Machine-learning estimates, not calculations

Calculations on Ca at the Hf position neighboring Se at the O position in m-hafnium dioxide with ML-HSE06 yield an E_bind for Ca(Hf)⁰ + Se(O)⁺⁴ ⇌ (Ca(Hf)–Se(O))⁺⁴ (> 0 is attractive) of 2.92 eV.
Calculations on vacancy-mediated Hf diffusion on the C sublattice in 3C-silicon carbide (space group F-43m) (charge state -1) with surrogate HSE06 yield a migration barrier of 4.93 eV.
Calculations on C at the Al position neighboring interstitial Li in alpha-aluminium oxide with surrogate HSE06 (remark: shallow levels aren't counted) yield a trap level Et − Ev (+2/0) of 4.32 eV.
With ML-predicted HSE06, we obtain for Moᵢ diffusion in monoclinic zirconium oxide (space group P2₁/c) (charge state +6) a migration barrier of 2.21 eV.